Estimates, from a fitted model

Columns: ML-estimated optical dielectric constant; ML-estimated thermal conductivity [W/m·K]
Ca₁₄Ge₅O₂₄: 3.1, 3.62
Cu4BeCdSn2S8: 7.2, 1.95
In₁.₃Cu₀.₆Se₂.₄: 7.5, 2.61
CaF3ISr: 2.8, 1.69
Li₂BeNb₂Zr₂S₁₁: 8.0, 1.43
Ge0.88Cr0.12Te: 30, 1.16
Gd₀.₀₃Tb₀.₉₇FeO₃: 5.3, 4.46
MnCl: 4.5, 2.65
Cd₂Si: 17, 7.4
CeMg₄P₁₂: 11, 3.02
K₄CoF₆: 1.9, 1.69
Cu₂CoGeS₀.₇₇Se₃.₂₃: 11, 1.94
SnBBrN₂: 4.2, 4.30
Ca2ZnSb2: 11, 1.44
KCoF₄: 2.3, 2.72
RbAlS2: 3.5, 1.66
Tm2Pt2O7 (Fd-3m): 5.9, 5.4
Mo₀.₉W₀.₁O₂: 7.3, 12.1
HfScCl₇: 3.3, 1.64
TcLiO4: 3.9, 2.77
Ta₀.₇₉W₀.₂₁O₂: 6.6, 2.77
Fe₂Mo₃S₈: 14, 5.0
SrYGaO₄: 3.7, 3.12
Sc₂HgO₄: 4.3, 4.19
TbCoSe₃: 13, 1.41
AgBr₀.₉Cl₀.₁: 4.6, 0.57
HfNCl₀.₁₄F₀.₅₆: 5.3, 4.37
Ca₂HgCl₅: 3.0, 0.91
Ba2NiS3: 6.2, 1.04
Al₀.₈₃In₀.₁₇P: 7.6, 16.6
Li2MgSn3Se8: 7.0, 1.11
V₄Ga₂Cu₆HgO₂₀: 4.4, 1.77